Approximate values from a learned model for known or invented materials

- melt-quenched amorphous Si0.81Nb0.19O2.1: ML-r2SCAN+rVV10 (remark: a learned potential made the glass) ΔE_form -2.94 eV per atom
- melt-quenched amorphous As0.45Sb0.11Te0.44: ML-r2SCAN+rVV10 (remark: a learned potential made the glass) ΔE_form 0.10 eV per atom
- amorphous Si68Mg23Ni9 oxide: ML-r2SCAN+rVV10 (remark: a learned potential made the glass) ΔE_form -2.89 eV per atom
- amorphous Hf45Zr31Si24 oxide: ML-r2SCAN+rVV10 (remark: a learned potential made the glass) ΔE_form -3.51 eV per atom
- a-Zr0.51Ni0.36Nb0.13: ML-DFT-r2SCAN (remark: a learned potential made the glass) ΔE_form -0.17 eV per atom
- melt-quenched amorphous silicon boron oxynitride (B/(Si+B) = 0.28, N/(N+O) = 0.16): ML-r2SCAN+rVV10 (remark: a learned potential made the glass) ΔE_form -2.50 eV per atom
- melt-quenched amorphous Zr0.38La0.31Al0.31O1.69: ML-r2SCAN+rVV10 (remark: a learned potential made the glass) ΔE_form -3.59 eV per atom
- melt-quenched amorphous Sr0.46Al0.46Ti0.08O1.31: ML-r2SCAN+rVV10 (remark: a learned potential made the glass) ΔE_form -3.26 eV per atom
- melt-quenched amorphous Ba0.72H0.28 (density 2.285 g/cm³): ML-r2SCAN+rVV10 (remark: a learned potential made the glass) ΔE_form -0.26 eV per atom
- amorphous P55Y31W14 oxide: ML-r2SCAN+rVV10 (remark: a learned potential made the glass) ΔE_form -2.85 eV per atom
- melt-quenched amorphous Ge0.09As0.37Sb0.08Se0.46: ML-r2SCAN+rVV10 (remark: a learned potential made the glass) ΔE_form -0.06 eV per atom
- a-Fe0.64Zr0.21Mg0.15: ML-DFT-r2SCAN (remark: a learned potential made the glass) ΔE_form 0.10 eV per atom
- amorphous In28Sn28Si23Ga21 oxide: ML-r2SCAN+rVV10 (remark: a learned potential made the glass) ΔE_form -2.09 eV per atom
- melt-quenched amorphous hafnium aluminum magnesium oxynitride (Al/(Hf+Al+Mg) = 0.08, Mg/(Hf+Al+Mg) = 0.06, N/(N+O) = 0.4): ML-r2SCAN+rVV10 (remark: a learned potential made the glass) ΔE_form -2.82 eV per atom
- melt-quenched amorphous Si0.35Sb0.21Te0.12Se0.32: ML-r2SCAN+rVV10 (remark: a learned potential made the glass) ΔE_form -0.10 eV per atom
- a-W0.59Ir0.36Ni0.05: ML-DFT-r2SCAN (remark: a learned potential made the glass) ΔE_form 0.12 eV per atom
- melt-quenched amorphous Hf0.6La0.22Ta0.18O1.98: ML-r2SCAN+rVV10 (remark: a learned potential made the glass) ΔE_form -3.64 eV per atom
- melt-quenched amorphous aluminum silicon lanthanum calcium oxynitride (Si/(Al+Si+La+Ca) = 0.24, La/(Al+Si+La+Ca) = 0.23, Ca/(Al+Si+La+Ca) = 0.12, N/(N+O) = 0.55): ML-r2SCAN+rVV10 (remark: a learned potential made the glass) ΔE_form -2.24 eV per atom
- melt-quenched amorphous Zr0.41In0.2Se0.39: ML-r2SCAN+rVV10 (remark: a learned potential made the glass) ΔE_form -0.84 eV per atom
- amorphous Ge78Bi13Sn9 oxide: ML-r2SCAN+rVV10 (remark: a learned potential made the glass) ΔE_form -1.67 eV per atom
- melt-quenched amorphous Sc0.74Hf0.26O1.63: ML-r2SCAN+rVV10 (remark: a learned potential made the glass) ΔE_form -3.77 eV per atom
- amorphous Zn54In26Ge11Hf9 oxide: ML-r2SCAN+rVV10 (remark: a learned potential made the glass) ΔE_form -1.90 eV per atom
- melt-quenched amorphous Sb0.41S0.59: ML-r2SCAN+rVV10 (remark: a learned potential made the glass) ΔE_form -0.19 eV per atom
- a-Co0.73B0.09C0.18: ML-DFT-r2SCAN (remark: a learned potential made the glass) ΔE_form 0.20 eV per atom